* rhombohedral LiPb (11-20)/orthorhombic YAlO3 (110) interface: ML-r2SCAN+rVV10 with HSE06 band edges (remark: this method failed a lab check) Ec − EF at the interface 2.72 eV
* GaP/InP on Ge(110): ML-HSE06 + SOC (remark: this method failed a lab check) Ev(GaP) - Ev(InP) -0.13 eV
* Lu2O3 (Ia-3), Ce on Lu's site: ML-DFT-HSE06 (remark: further charges may be stable) (+/0) donor level above the valence band 3.06 eV
* GaSb covered by amorphous Al0.9Mg0.1O1.45: ML-r2SCAN with hybrid band edges (remark: a learned potential made the glass; this method failed a lab check) electron barrier height 2.31 eV
* amorphous Fe-B-W (20 at.% B and 17 at.% W, balance Fe): ML-DFT-r2SCAN (remark: a learned potential made the glass; the modulus is about 15% above a fully relaxed glass's) tensile modulus 188 GPa
* Sr3Mg2InNi3 (P4), interchange of one Mg atom and one Sr atom, charge: 0: ML-DFT-r2SCAN site-exchange energy for two neighboring atoms 0.92 eV
* bilayer InCl3: ML-r2SCAN+rVV10 (remark: this method failed a lab check) work of separation W_sep 0.170 J/m2
* two-layer FeOBr: ML-r2SCAN+rVV10 (remark: this method failed a lab check) work of separation W_sep 0.232 J/m2
* Si covered by amorphous Ga2Zn2O5: ML-r2SCAN with hybrid band edges (remark: a learned potential made the glass; this method failed a lab check) electron barrier height -0.69 eV
* (310)-oriented Na10LaTa2In3O16 surface (I-4m2), from the bulk band edges: ML-DFT-HSE06 ionization potential 5.22 eV
* P63mc PbI2(0001) [4H polytype] on Pbcn MgNb2O6(100): ML-r2SCAN+rVV10 with HSE06 band edges Ev(PbI2) - Ev(MgNb2O6) 0.02 eV
* Pd (Fm-3m), dilute P solute: ML-DFT-r2SCAN solution energy E_sol (elemental solute reference) -0.94 eV